The numbers that follow are not calculations or measurements: all are machine-learned estimates of what the specified method would give. Some random noise has been added.

For a substitutional Se atom at the junction of Sc and Si(001) (remark: an idealized interface), the bulk-to-interface transfer energy (dopant energy at the best interface site minus that in the semiconductor) expected from ML-estimated r2SCAN is -3.2 eV.
The ML-estimated r2SCAN prediction for the segregation energy (dopant energy at the best interface site minus that inside the semiconductor) of the Hf2Ga3/Si(110) interface with an interstitial vanadium atom (remark: an idealized interface) is about -3.2 eV.
The ML-estimated r2SCAN functional places the minimum segregation energy (interface minus semiconductor interior, at the most favourable site) for interstitial Co sitting between the PtTe2 (relaxed from COD 1537197) film and the Si(110) surface (remark: an idealized interface) at about -1.6 eV.
ML-estimated HSE06 | the As_Te substitutional defect and a single C interstitial in adjacent positions in the zinc-blende CdTe lattice | binding energy (separated minus paired, all defects neutral) | 1.77 eV
If you need the binding energy (cost of moving the two defects far apart, all species neutral) for the Ga vacancy in GaSb after capturing a single Mo interstitial, ML-estimated HSE06 gives 2.14 eV.
When the Nb(110)/HfN(110) (rock salt structure) interface with H at a coverage of 0.91 ML (remark: this method has passed no lab check, and failed one on pairs that react) is treated with ML-estimated r2SCAN+rVV10, the relaxed separation work (lower of the values for leaving the impurity on the film or on the substrate) is about 2.6 J/m².
The short answer is that the ML-estimated HSE06 pair binding energy (energy of the isolated neutral defects minus that of the neutral pair) for substitutional Ru next to a single Cl atom replacing Si in silicon is about 1.78 eV.
Within the ML-estimated HSE06 approximation, the complex binding energy (sum of the two neutral formation energies minus that of the neutral pair) for As on the Ge sublattice immediately neighbouring the Pd_i defect in germanium takes the value 0.37 eV.
The ML-estimated HSE06 data give the binding energy (neutral pair relative to its separate neutral parts, positive if bound) for germanium with the La-on-Ge substitution sitting right next to the Na interstitial as about 1.8 eV.
In the case of VGe2 on Si(111) with one Sn atom in place of a host Si atom at the interface (remark: an idealized interface), the interface segregation energy from ML-estimated r2SCAN is -0.5 eV.
ML-estimated HSE06 puts the neutral binding energy (referenced to the two isolated neutral defects, positive if pairing is favoured) for Si substituting for Te as a nearest neighbour of one Ag atom adsorbed on the sheet in monolayer MoTe2 at 1.97 eV.
ML-estimated HSE06 predicts the defect-defect binding energy for the first-neighbour pair formed by the Mg_Ge substitutional defect and the Hf_i defect in Ge (Fd-3m) (remark: all defects neutral) to be about 2.0 eV.
Note that the ML-estimated r2SCAN interface segregation energy for Be on the Si sublattice at the buried interface of amorphous Sc0.9Hf0.1O1.55-covered Si(001) (remark: an idealized interface; a learned potential made the glass) is -1.2 eV.
ML-estimated r2SCAN+rVV10 puts the relaxed work of adhesion for the interface between Pt(111) and rock salt-type MgO(110) containing B at a dose of 5.7e14 cm^-2 (remark: this method failed a lab check: a work of adhesion's change between two substrates) at 3.65 J/m2.
At the ML-estimated r2SCAN level, the segregation energy (best interface site versus semiconductor bulk, negative values favour pile-up) for the Ti2N/Ge(001) heterointerface hosting Al on the Ge sublattice (remark: an idealized interface) is -0.7 eV.
